Rough figures, taken from calculations and perturbed at random

approximate DFT-HSE06 run on m-ZrO₂, Nb_Zr-Sc_Zr complex finished: binding energy Eb (energy released on pairing) for Nb_Zr• + Sc_Zr× ⇌ (Nb_Zr–Sc_Zr)• = 0.36 eV
approximate DFT-HSE06 run on monoclinic HfO₂ [P2₁/c], Ca_Hf-Liᵢ complex (remark: the host may rearrange around Ca_Hf(0)) finished: binding energy Eb (energy released on pairing) for neutral defects = 4.9 eV
approximate DFT-r2SCAN run on WS2 [P63/mmc], H migration by the interstitial mechanism, bulk 2H, charge +1 finished: migration energy for two-dimensional diffusion in the (0 0 1) plane = 0.43 eV
approximate DFT-HSE06 run on Si, B_Si-Crᵢ complex finished: binding energy Eb (energy released on pairing) for neutral defects = 1.63 eV
approximate DFT-HSE06 run on β-Ga2O3 [C2/m], Mg on Ga's site next to a vacancy of Ga (remark: Mg_Ga–v_Ga(-4) may not be converged; Mg_Ga–v_Ga can rearrange into a lower defect; v_Ga can rearrange into a lower defect) finished: binding energy Eb (energy released on pairing) for Mg_Ga′ + v_Ga′′′ ⇌ (Mg_Ga–v_Ga)′′′′ = -0.5 eV
approximate DFT-HSE06 run on ZnSe, v_Zn-v_Zn complex (remark: v_Zn–v_Zn can rearrange into a lower defect) finished: binding energy Eb (energy released on pairing) for v_Zn′′ + v_Zn′′ ⇌ (v_Zn–v_Zn)′′′′ = -1.91 eV
approximate DFT-HSE06 run on HfZrO₄ [Pc], F_O-La_Hf complex, an ordered alloy finished: binding energy Eb (energy released on pairing) for F_O• + La_Hf′ ⇌ (F_O–La_Hf)× = 0.78 eV
approximate DFT-r2SCAN run on 3C-SiC, diffusion of interstitial Be, +2 charge state finished: ΔEm for 3D migration = 2.52 eV
approximate DFT-r2SCAN run on AlN, migration of the P_N–v_N pair, +1 charge state finished: migration energy for two-dimensional diffusion in the (0 0 1) plane = 4.62 eV
approximate DFT-HSE06 run on MgO, B_Mg-B_Mg complex finished: (+2/0) thermodynamic transition level above the valence band edge = 3.24 eV
approximate DFT-HSE06 run on InGaZnO4 [P2/m], Al on Ga's site next to F on O's site, an ordered alloy finished: binding energy Eb (energy released on pairing) for Fermi level in the middle of the gap = 0.05 eV
approximate DFT-HSE06 run on zinc-blende GaP [F-43m], N on P's site next to Si on Ga's site finished: (0/-1) thermodynamic transition level above the valence band edge = 1.09 eV
approximate DFT-HSE06 run on rhombohedral perovskite LaAlO₃, Si_Al-Hᵢ complex finished: binding energy Eb (energy released on pairing) for neutral defects = 2.25 eV
approximate DFT-HSE06 run on alpha-quartz SiO₂, P_Si-v_O complex finished: binding energy Eb (energy released on pairing) for P_Si× + v_O× ⇌ (P_Si–v_O)× = 1.69 eV
approximate DFT-r2SCAN run on BeO [P63mc], Ni migration by the interstitial mechanism, wurtzite, charge 0 finished: migration energy for two-dimensional diffusion in the (0 0 1) plane = 0.6 eV
approximate DFT-HSE06 run on InP, migration of the Ga_In–v_In pair, -3 charge state finished: ΔEm for 3D migration = 2.38 eV
approximate DFT-HSE06 run on GaN, Al_Ga-F_N complex finished: binding energy Eb (energy released on pairing) for Fermi level at the conduction band minimum = 0.49 eV
approximate DFT-HSE06 run on diamond-cubic Ge [Fd-3m], As on Ge's site next to Sb on Ge's site finished: binding energy Eb (energy released on pairing) for As_Ge• + Sb_Ge• + 2 e⁻ ⇌ (As_Ge–Sb_Ge)× = -0.39 eV
approximate DFT-HSE06 run on C [Fd-3m], O on C's site next to Sn on C's site finished: (0/-1) thermodynamic transition level above the valence band edge = 3.21 eV